None of the values below was calculated or measured; each is a machine-learned estimate of what the named method would yield. Some random noise has been added.

Next is the first-neighbour pair formed by the Cr-on-Ga substitution and one H atom in an interstitial position in GaN (P63mc), where ML-estimated HSE06 puts the pair binding energy (energy of the isolated neutral defects minus that of the neutral pair) at 0.8 eV.
The ML-estimated r2SCAN+rVV10 functional places the work of separation for the Cu(111)/baddeleyite-type HfO2(111) interface with 1.0e15 H atoms per square centimetre (remark: this method failed a lab check: a work of adhesion's change between two substrates) at about 0.7 J/m2.
Entry for Al2O3 (R-3c) with N substituting for O sitting right next to Na substituting for Al: ML-estimated HSE06 binding energy (cost of moving the two defects far apart, all species neutral) = 0.5 eV.
ML-estimated r2SCAN predicts the segregation energy (final minus initial energy as the dopant leaves the semiconductor interior for the best interface site) for Ca5Ge3 (relaxed from COD 1525750) on SiGe(110) with As substituting for Si at the interface (remark: an idealized interface) to be -2.43 eV.
With exchange and correlation described by ML-estimated HSE06, the defect-pair binding energy for the O_Si substitutional defect next to As on the Si sublattice in SiGe (remark: all defects neutral) is 0.40 eV.
The segregation energy that ML-estimated r2SCAN assigns to the Ag_i defect at the junction of Ti3Cu4 (relaxed from COD 1525233) and Si(001) (remark: an idealized interface) is about -1.9 eV.
Within the ML-estimated HSE06 approximation, the neutral-interstitial binding energy for a single P4V defect in silicon with an interstitial Ta atom attached takes the value 1.88 eV.
Our ML-estimated HSE06 estimate of the pair dissociation energy (energy needed to split the neutral pair into isolated neutral defects) for a complex of one B atom in place of a host W atom and one P atom in place of a host W atom at nearest-neighbour separation in monolayer WSe2 is 1.32 eV.
